Surrogate-model predictions for real and hypothetical materials:

At the ML-r2SCAN with HSE06 band edges level, As vacancy in Cd2Ge2AsP3 (space group C2) (remark: further charges may be stable) shows a transition level above valence band (0/-1) of 0.50 eV.

According to ML-r2SCAN, a (121)-oriented surface of Ni$_{4}$Sc$_{3}$Si$_{4}$ (space group Immm, orthorhombic) has a work function of 4.18 eV.

At the ML-HSE06 level, Mg replacing Ca (MgCa) in SnTiCa$_{2}$Si$_{2}$O$_{10}$ (space group P$\bar{1}$, triclinic) (remark: further charges may be stable) shows a transition level above valence band (0/-1) of 4.63 eV.

At the ML-r2SCAN level, non-crystalline SiMgScON (28.3 at.% Si, 6.9 at.% Mg, 3.1 at.% Sc, 48.7 at.% O and 13 at.% N) (remark: a learned potential made the glass) shows a formation energy of -2.53 eV/atom.

According to ML-HSE06+SOC, the In$_{0.5}$Al$_{0.5}$As$_{0.6875}$P$_{0.3125}$–HgZnSe (50% Hg) heterointerface, strained to InP (001) (remark: this method failed a lab check) has an electron barrier from the first layer into the second of -0.98 eV.

According to ML-r2SCAN, a (110)-oriented surface of Zn$_{2}$TaMg (space group P4/mmm, tetragonal) has a surface energy of 1.64 J/m2.

According to ML-r2SCAN, CuCa$_{5}$ (space group P6$_{3}$/mmc, hexagonal) has an estimated band gap of 0.00 eV.

According to ML-r2SCAN, a dilute Sb impurity in Ir (iridium) (space group Im$\bar{3}$m, cubic) has a heat of solution from its element of 1.27 eV.

According to ML-HSE06, Ga replacing Ge (GaGe) in ZnGeO$_{3}$ (zinc metagermanate) (space group C2/c, monoclinic) (remark: further charges may be stable) has a transition level above valence band (0/-1) of 0.88 eV.

At the ML-r2SCAN+rVV10 level, C$_{16}$H$_{12}$AgClN$_{2}$O$_{4}$S (space group P$\bar{1}$, triclinic) shows an electron effective mass of 6.0 m_e.

According to ML-r2SCAN+rVV10 with HSE06 band edges, P on S's site in ScCrS3 (space group R-3) (in the growth that favours it most) (remark: further charges may be stable) has a formation energy with Fermi level in mid gap of 1.75 eV.

At the ML-r2SCAN+rVV10 with HSE06 band edges level, the Hf vacancy (VHf) in HfS$_{2}$ (hafnium disulfide) (space group P6$_{3}$/mmc, hexagonal) (remark: further charges may be stable) shows a transition level above valence band (0/-1) of 0.89 eV.

According to ML-r2SCAN, NiCdS (space group P2/m, monoclinic) has a formation energy of -0.39 eV/atom.

According to ML-r2SCAN, AuPd2Rh2 (space group Amm2) has a resistivity at 300 K of 17.7 μΩ cm.

At the ML-r2SCAN level, a (001)-oriented surface of Ca$_{6}$Nb$_{2}$Ti$_{2}$Ba (space group P4/mmm, tetragonal) shows a surface energy of 0.37 J/m2.

According to ML-r2SCAN+rVV10, RhAsSe$_{3}$ (space group P2$_{1}$/m, monoclinic) (remark: without LO-TO splitting) has a highest zone-center phonon of 279 cm-1.